Approximate values: calculated results with some random noise added.

Turning to the ZnMgSe (Zn content 25%)–HgCdS (Hg content 31.25%) heterointerface grown on InP(001), the approximate HSE06+SOC electron barrier from the first layer into the second amounts to about -1.25 eV.
The approximate HSE06+SOC functional places the electron barrier from the first layer into the second for the Ge–AlAsP (P content 37.5%) heterointerface grown on GaAs<sub>0.9375</sub>P<sub>0.0625</sub>(110) (remark: this method failed a lab check: barrier for electrons) at about -0.19 eV.
If approximate HSE06+SOC is used for the Al<sub>0.75</sub>Ga<sub>0.25</sub>As<sub>0.1875</sub>P<sub>0.8125</sub>–Al<sub>0.6875</sub>Ga<sub>0.3125</sub>As<sub>0.4375</sub>P<sub>0.5625</sub> heterointerface grown on GaP(001), the resulting electron barrier from the first layer into the second is 0.1 eV.
When the In<sub>0.8125</sub>Ga<sub>0.1875</sub>As<sub>0.1875</sub>P<sub>0.8125</sub>–In<sub>0.6875</sub>Al<sub>0.3125</sub>As<sub>0.6875</sub>P<sub>0.3125</sub> heterointerface grown on InP(001) is treated with approximate HSE06+SOC, the electron barrier from the first layer into the second is 0.2 eV.
Our approximate HSE06+SOC estimate of the electron barrier from the first layer into the second for the InP–In<sub>0.75</sub>Ga<sub>0.25</sub>As<sub>0.8125</sub>P<sub>0.1875</sub> heterointerface grown on InP(001) is -0.1 eV.
The predicted electron barrier from the first layer into the second for the HgMgS (Hg content 6.25%)–ZnSSe (Se content 81.25%) heterointerface grown on GaAs(001), using approximate HSE06+SOC, is about -0.1 eV.
Q: What is the approximate HSE06+SOC electron barrier from the first layer into the second for AlAs0.625Sb0.375/InP on InP(001)? A: about -0.7 eV.
With exchange and correlation described by approximate HSE06+SOC, the electron barrier from the first layer into the second for the AlGaAs (Al content 37.5%)–GaAsP (P content 25%) heterointerface grown on GaAs(001) is -0.20 eV.
In approximate HSE06+SOC, the electron barrier from the first layer into the second associated with the HgMgSe (Hg content 18.75%)–MgSTe (Te content 43.75%) heterointerface grown on GaSb(001) is 1.06 eV.
For the CdSSe (Se content 31.25%)–MgSSe (Se content 56.25%) heterointerface grown on InP(001), the approximate HSE06+SOC electron barrier from the first layer into the second is about 1.34 eV.
If you need the electron barrier from the first layer into the second for the HgMgS (Hg content 6.25%)–ZnSeTe (Te content 6.25%) heterointerface grown on GaAs(001), approximate HSE06+SOC gives -0.06 eV.
The approximate dielectric-dependent hybrid+SOC value of the electron barrier from the first layer into the second for the NaTaO<sub>3</sub>–BaTiO<sub>3</sub> heterointerface grown on SrTiO<sub>3</sub>(001) (remark: this method failed a lab check: barrier for electrons) is -0.8 eV.
Q: What is the approximate HSE06+SOC electron barrier from the first layer into the second for Al0.375Ga0.625As0.9375Sb0.0625/Hg0.1875Zn0.8125S0.5625Te0.4375 on Ge(110) (remark: this method failed a lab check: barrier for electrons)? A: -0.4 eV.
Note on the GaP–AlGaP (Al content 56.25%) heterointerface grown on GaP(110): electron barrier from the first layer into the second with approximate HSE06+SOC is about -0.23 eV.
